Surrogate-model predictions

Be(0001) bonded to ReB₂(101̄0) (rhenium diboride type) / estimated r2SCAN+rVV10 (remark: this method has passed no lab check, and failed one on pairs that react) / work of separation 4.41 J/m²
LaH₂(111)/PrSF(001) stack / estimated r2SCAN+rVV10 (remark: this method failed a lab check: work of separation) / work of separation 1.07 J/m²
SrSe(100)/RuAs₂(101) stack / estimated r2SCAN+rVV10 / work of separation 0.78 J/m²
Ca(100)/YPt₂(110) stack / estimated r2SCAN+rVV10 / work of separation 2.84 J/m²
Ag(100)/Ni₃Ge(100) stack / estimated r2SCAN+rVV10 / work of separation 3.37 J/m²
Ti(0001)/Ru₂Si(010) stack / estimated r2SCAN+rVV10 / work of separation 5.51 J/m²
P63/mmc Re(0001) on R3m MoS2(0001) / estimated r2SCAN+rVV10 (remark: this method failed a lab check: work of separation) / work of separation 1.55 J/m²
K₂O(110)/BP(110) stack / estimated r2SCAN+rVV10 / work of separation 1.21 J/m²
W(110) bonded to Si-terminated Mo₃Si(110) (A15 type) / estimated r2SCAN+rVV10 (remark: this method has passed no lab check, and failed one on pairs that react) / work of separation 4.35 J/m²
Pd₃Sn(100)/tetragonal PbTiO₃(100) stack / estimated r2SCAN+rVV10 (remark: this method failed a lab check: work of separation) / work of separation 1.78 J/m²
Ti₃InN(110)/MgPd(100) stack / estimated r2SCAN+rVV10 / work of separation 4.07 J/m²
Cu₂SnTe₃(010)/CaSe(100) stack / estimated r2SCAN+rVV10 (remark: this method failed a lab check: work of separation) / work of separation 0.4 J/m²
Ir(001) bonded to YB₆(111) (calcium hexaboride type) / estimated r2SCAN+rVV10 (remark: this method has passed no lab check, and failed one on pairs that react) / work of separation 3.86 J/m²
HfH₂(101)/MgMoN₂(101̄2) stack / estimated r2SCAN+rVV10 (remark: this method failed a lab check: work of separation) / work of separation 3.04 J/m²
Pm-3n Nb3Au(110) on Pm-3m NbRh3(100) / estimated r2SCAN+rVV10 / work of separation 4.9 J/m²
Pm-3m TiTc(100) on I41/a ZrGeO4(001) / estimated r2SCAN+rVV10 (remark: this method failed a lab check: work of separation) / work of separation 1.85 J/m²
Pnma FeB(001) on R-3m NaTmS2(10-14) / estimated r2SCAN+rVV10 (remark: this method failed a lab check: work of separation) / work of separation 1.53 J/m²
PtIn₂(111)/KTbS₂(0001) stack / estimated r2SCAN+rVV10 (remark: this method failed a lab check: work of separation) / work of separation 0.37 J/m²
YCo₅(101̄0)/CaMg₂As₂(0001) stack / estimated r2SCAN+rVV10 (remark: this method failed a lab check: work of separation) / work of separation 2.13 J/m²
P63mc AlN(11-20) on Pnma Sr2Ge(001) / estimated r2SCAN+rVV10 / work of separation 1.01 J/m²
Ni₂B(110)/hexagonal YSi₂(112̄0) stack / estimated r2SCAN+rVV10 / work of separation 4.18 J/m²
F-43m NiMnSb(100) on Fd-3m MgAl2O4(100) / estimated r2SCAN+rVV10 (remark: this method failed a lab check: work of separation) / work of separation 2.25 J/m²
Au(110)/TaTe₄(110) stack / estimated r2SCAN+rVV10 / work of separation 0.89 J/m²
LaGa₂(0001)/Tb(101̄1) stack / estimated r2SCAN+rVV10 / work of separation 2.6 J/m²
rhombohedral MoS₂(0001)/PtF₄(010) stack / estimated r2SCAN+rVV10 / work of separation 0.4 J/m²
P21/c MoO2(10-1) on P63/mmc Nb4AlC3(0001) / estimated r2SCAN+rVV10 / work of separation 3.64 J/m²
BeS(110)/Ca₃SiO(100) stack / estimated r2SCAN+rVV10 / work of separation 0.6 J/m²
Sr₂NBr(101̄4)/CsAu(110) stack / estimated r2SCAN+rVV10 / work of separation 0.47 J/m²
NiSi₂(110)/LiNbO₃(112̄0) stack / estimated r2SCAN+rVV10 (remark: this method failed a lab check: work of separation) / work of separation 1.18 J/m²
CuPd(110) on TaN-ended TaN(10−11) (tungsten carbide structure) / estimated r2SCAN+rVV10 (remark: this method has passed no lab check, and failed one on pairs that react) / work of separation 3.14 J/m²
Pb(001) bonded to Si-terminated La₂SiO₅(010) (X1 oxyorthosilicate type) / estimated r2SCAN+rVV10 (remark: this method failed a lab check: a work of adhesion's change between two substrates) / work of separation 0.41 J/m²
Nb₄N₅(100)/Sr₄As₂O(101) stack / estimated r2SCAN+rVV10 (remark: this method failed a lab check: work of separation) / work of separation 1.16 J/m²